| compound | theory | remark | W_adh (upper limit 2 × metal surface energy) [J m⁻²] |
|---|---|---|---|
| Bi(0001)/Ni2Si(210) (Co2Si type) stack | ML-r2SCAN+rVV10 | this method failed a lab check | 0.62 |
| Rh(111) on YB6(111) (calcium hexaboride structure) | ML-r2SCAN+rVV10 | this method failed a lab check | 3.29 |
| Al(111)/BiOCl(001) (matlockite type) stack | ML-r2SCAN+rVV10 | this method failed a lab check | 0.300 |
| Tl(0001)/InTaO4(−111) (wolframite type) stack | ML-r2SCAN+rVV10 | this method failed a lab check | 0.62 |
| Cd(0001) on NbC(001) (rock salt structure) | ML-r2SCAN+rVV10 | this method failed a lab check | 0.95 |
| Ru(0001)/Ta-terminated Ta2N(10−11) (ε-Fe2N type) stack | ML-r2SCAN+rVV10 | this method failed a lab check | 5.3 |
| Cr(110) on B-ended TiB2(0001) (aluminium diboride structure) | ML-r2SCAN+rVV10 | this method failed a lab check | 5.6 |
| Cr(110)/W-terminated W2B(001) (CuAl2 type) stack | ML-r2SCAN+rVV10 | this method failed a lab check | 5.2 |
| Cr(110)/CoSi(001) (FeSi type) stack | ML-r2SCAN+rVV10 | this method failed a lab check | 3.97 |
| Ag(001)/ZrSi(210) (FeB type) stack | ML-r2SCAN+rVV10 | this method failed a lab check | 2.09 |
| RuAl(110)/Si-terminated CoSi(111) (FeSi type) stack | ML-r2SCAN+rVV10 | this method failed a lab check | 3.87 |
| Fe(110) on CeO2(111) (fluorite structure) | ML-r2SCAN+rVV10 | this method failed a lab check | 2.24 |
| K(110) on YAlO3(001) (orthorhombic perovskite structure) | ML-r2SCAN+rVV10 | this method failed a lab check | 0.254 |
| Na(110)/Si-terminated W5Si3(110) (W5Si3 type) stack | ML-r2SCAN+rVV10 | this method failed a lab check | 0.53 |
| Al(111)/Zr-terminated CaZrO3(010) (orthorhombic perovskite type) stack | ML-r2SCAN+rVV10 | this method failed a lab check | 1.21 |
| Mo(110)/ZrO2(110) (polar orthorhombic hafnia structure) stack | ML-r2SCAN+rVV10 | this method failed a lab check | 2.02 |
| CuZn(110)/Na2O(111) (antifluorite type) stack | ML-r2SCAN+rVV10 | this method failed a lab check | 0.497 |
| Na(110) on Sr-ended SrVO3(001) (cubic perovskite structure) | ML-r2SCAN+rVV10 | this method failed a lab check | 0.50 |
| Re(0001) on TiSi2(010) (C54 structure) | ML-r2SCAN+rVV10 | this method failed a lab check | 4.29 |
| Cd(0001)/Ta-terminated Ta2B(001) (CuAl2 type) stack | ML-r2SCAN+rVV10 | this method failed a lab check | 0.94 |
| Re(0001)/C-terminated Ti3AlC(001) (antiperovskite type) stack | ML-r2SCAN+rVV10 | this method failed a lab check | 4.33 |
| Al(111)/Nb2C(01−11) (anti-CdI2 type) stack | ML-r2SCAN+rVV10 | this method failed a lab check | 2.02 |
| Pt3Sn(111) on SnO2-ended BaSnO3(001) (cubic perovskite structure) | ML-r2SCAN+rVV10 | this method failed a lab check | 1.64 |
| Au(111)/Ti2N(101) (anti-rutile type) stack | ML-r2SCAN+rVV10 | this method failed a lab check | 2.44 |
| Ca(001)/BN(110) (zinc blende structure) stack | ML-r2SCAN+rVV10 | this method failed a lab check | 0.82 |
| Fe(110)/La2SiO5(100) (X1 oxyorthosilicate type) stack | ML-r2SCAN+rVV10 | this method failed a lab check | 1.29 |
| Pb(001)/CaF2(111) (fluorite type) stack | ML-r2SCAN+rVV10 | this method failed a lab check | 0.252 |
| Li(110) on Al-ended AlB2(0001) (aluminium diboride structure) | ML-r2SCAN+rVV10 | this method failed a lab check | 1.09 |
| CoAl(110)/MoSi2(110) (molybdenum disilicide type) stack | ML-r2SCAN+rVV10 | this method failed a lab check | 4.03 |
| Li(110) on WO2(111) (tugarinovite structure) | ML-r2SCAN+rVV10 | this method failed a lab check | 1.19 |
| Zn(0001)/MoO2(010) (tugarinovite type) stack | ML-r2SCAN+rVV10 | this method failed a lab check | 0.62 |
| Sb(0001)/Zr-terminated SrZrO3(010) (orthorhombic perovskite type) stack | ML-r2SCAN+rVV10 | this method failed a lab check | 0.400 |